compound & theory & remark & static dielectric constant \\
\hline
amorphous Fe75Ge9Nb8Ti8 oxide & ML-r²SCAN & a learned potential made the glass & 16.1 \\
amorphous B$_{22.3}$Si$_{8.1}$Lu$_{8.1}$O$_{61.6}$ & ML-r²SCAN & a learned potential made the glass & 5.98 \\
amorphous La$_{25.6}$Sc$_{14.4}$O$_{60}$ & ML-r²SCAN & a learned potential made the glass & 24.7 \\
amorphous Si$_{27.8}$Sr$_{11.4}$O$_{48.7}$N$_{12.2}$ & ML-r²SCAN & a learned potential made the glass & 8.0 \\
amorphous In53Ta37Mg10 oxide & ML-r²SCAN & a learned potential made the glass & 17.4 \\
amorphous Ge72Si28 oxide & ML-r²SCAN & a learned potential made the glass & 5.02 \\
amorphous La59Se22Sr19 oxide & ML-r²SCAN & a learned potential made the glass & 18.6 \\
amorphous Ti$_{30.7}$Si$_{2.7}$O$_{66.7}$ & ML-r²SCAN & a learned potential made the glass & 27.5 \\
amorphous germanium-selenium-sulfur (15 at.% Ge, 53 at.% Se and 32 at.% S) & ML-r²SCAN & a learned potential made the glass & 6.57 \\
amorphous Zr$_{19.6}$Si$_{15.4}$O$_{54.5}$N$_{10.4}$ & ML-r²SCAN & a learned potential made the glass & 14.3 \\
amorphous Ti$_{22.7}$Hf$_{9.3}$Zr$_{1.3}$O$_{66.7}$ & ML-r²SCAN & a learned potential made the glass & 26.5 \\
amorphous Al$_{13.1}$Hf$_{8.2}$Si$_{8.2}$Zr$_{7.9}$O$_{50.6}$N$_{11.9}$ & ML-r²SCAN & a learned potential made the glass & 13.5 \\
amorphous La$_{24.7}$Si$_{9.7}$Hf$_3$O$_{62.5}$ & ML-r²SCAN & a learned potential made the glass & 19.4 \\
amorphous Al$_{28.5}$Si$_{7.8}$Y$_{6.9}$O$_{33.6}$N$_{23.3}$ & ML-r²SCAN & a learned potential made the glass & 10.8 \\
amorphous Al$_{28}$Ba$_{15.1}$O$_{57}$ & ML-r²SCAN & a learned potential made the glass & 10.8 \\
amorphous Sc$_{21.7}$Ba$_{10.7}$Si$_{5.7}$Y$_{2.9}$O$_{59}$ & ML-r²SCAN & a learned potential made the glass & 15.3 \\
amorphous W$_{15.2}$Ga$_{8.9}$Si$_{5.7}$O$_{70.2}$ & ML-r²SCAN & a learned potential made the glass & 7.49 \\
amorphous Si$_{27.3}$Nb$_{5.2}$O$_{67.5}$ & ML-r²SCAN & a learned potential made the glass & 4.85 \\
amorphous Nb36Ti33W18La13 oxide & ML-r²SCAN & a learned potential made the glass & 22.0 \\
amorphous Zn$_{19.3}$B$_{15.4}$Al$_{9.2}$O$_{56.1}$ & ML-r²SCAN & a learned potential made the glass & 8.4 \\
amorphous germanium-arsenic-selenium (22 at.% Ge, 6 at.% As and 72 at.% Se) & ML-r²SCAN & a learned potential made the glass & 8.0 \\
amorphous Sn52W27Al21 oxide & ML-r²SCAN & a learned potential made the glass & 12.3 \\
amorphous Si67Ir22B11 oxynitride with 19% N & ML-r²SCAN & a learned potential made the glass & 5.91 \\
amorphous Hf$_{23.3}$Ti$_7$Sr$_{4.5}$O$_{65.2}$ & ML-r²SCAN & a learned potential made the glass & 19.2 \\
amorphous Hf$_{15.3}$Al$_{8.7}$Si$_{7.7}$Zr$_{3.1}$O$_{65.2}$ & ML-r²SCAN & a learned potential made the glass & 12.6 \\
amorphous Al77La23 oxide & ML-r²SCAN & a learned potential made the glass & 12.5 \\
amorphous In$_{31.7}$Ti$_{6.9}$O$_{61.4}$ & ML-r²SCAN & a learned potential made the glass & 18.4 \\
amorphous Si$_{31.1}$Sc$_{8.8}$O$_{30.1}$N$_{30.1}$ & ML-r²SCAN & a learned potential made the glass & 9.3 \\
amorphous Al81H19 at 2.302 g/cm³ & ML-r²SCAN & a learned potential made the glass & 15.4 \\
amorphous Y61Bi39 oxide & ML-r²SCAN & a learned potential made the glass & 20.7 \\
amorphous In54As46 oxide & ML-r²SCAN & a learned potential made the glass & 12.6 \\
amorphous antimony-selenium-sulfur (53 at.% Sb, 20 at.% Se and 27 at.% S) & ML-r²SCAN & a learned potential made the glass & 28.6 \\